A fitted model's guesses.

## monoclinic Ba2CoSi2O7
ML-r2SCAN+U and HSE06 results
reflectance below the gap: 0.069

## KDySe2 in R-3m
ML-hybrid DFT (HSE06) results
reflectance below the gap: 0.142

## AlInCu2As8 in No. 76
ML-DFT (r2SCAN) results
reflectance below the gap: 0.344

## K2AgPu3O12 in No. 166
ML-r2SCAN+U and HSE06 results
reflectance below the gap: 0.130

## SrH2P2O7 in C2/c
ML-hybrid DFT (HSE06) results
reflectance below the gap: 0.0454

## Sr2Lu2Sc2Si12N14O11 in C2
ML-DFT (r2SCAN) results
reflectance below the gap: 0.105

## Sr2Nb5AlO13 in No. 155
ML-hybrid DFT (HSE06) results
reflectance below the gap: 0.189

## CaCd3O4 in Cmmm
ML-hybrid DFT (HSE06) results
reflectance below the gap: 0.128

## MgGa2Se4 in No. 82
ML-hybrid DFT (HSE06) results
reflectance below the gap: 0.168

## double perovskite Sr2HoTaO6
ML-hybrid DFT (HSE06) results
reflectance below the gap: 0.106

## AgC6H5 in No. 63
ML-r2SCAN and r2SCAN+rVV10 results
reflectance below the gap: 0.091

## Cu2Al2SeS3 in C2
ML-hybrid DFT (HSE06) results
reflectance below the gap: 0.166

## KYO2 in C2/c
ML-DFT (r2SCAN) results
reflectance below the gap: 0.085

## YSbSe4 in No. 2
ML-r2SCAN and r2SCAN+rVV10 results
reflectance below the gap: 0.239

## CsKNiHgCl6 in Pna21
ML-hybrid DFT (HSE06) results
reflectance below the gap: 0.074

## ordered In0.5Ga0.5S in No. 9
ML-hybrid DFT (HSE06) results
reflectance below the gap: 0.218

## WNb3O10 in No. 136
ML-r2SCAN+U and PBEsol+U results
reflectance below the gap: 0.219

## KNaCuP2O7 in No. 14
ML-hybrid DFT (HSE06) results
reflectance below the gap: 0.0480

## ordered Ga0.5Al0.5O in No. 33
ML-hybrid DFT (HSE06) results
reflectance below the gap: 0.127

## Li2CdHfF8 in No. 82
ML-DFT (r2SCAN) results
reflectance below the gap: 0.0438

## TiZn2SnB4O12 in No. 148
ML-DFT (r2SCAN) results
reflectance below the gap: 0.109

## Ba2Ag2NpS5 in No. 12
ML-r2SCAN and HSE06 results
reflectance below the gap: 0.172

## Zn4Al6O12Se in No. 5
ML-hybrid DFT (HSE06) results
reflectance below the gap: 0.072

## CaMg2N2 in No. 164
ML-hybrid DFT (HSE06) results
reflectance below the gap: 0.146

## Ba2MoS4 in No. 61
ML-hybrid DFT (HSE06) results
reflectance below the gap: 0.191

## LaVO4 in No. 63
ML-hybrid DFT (HSE06) results
reflectance below the gap: 0.090

## NaTlAg2Te2 in No. 1
ML-hybrid DFT (HSE06) results
reflectance below the gap: 0.256

## RbF·H2O in No. 62
ML-hybrid DFT (HSE06) results
reflectance below the gap: 0.0294

## AsO(SbO3) in No. 14
ML-r2SCAN+U and HSE06 results
reflectance below the gap: 0.107

## KGaP4O12 in No. 12
ML-DFT (r2SCAN) results
reflectance below the gap: 0.0450

## SrCaZnSb2 in No. 36
ML-r2SCAN and r2SCAN+rVV10 results
reflectance below the gap: 0.284

## AgCu3S2 in No. 157
ML-hybrid DFT (HSE06) results
reflectance below the gap: 0.211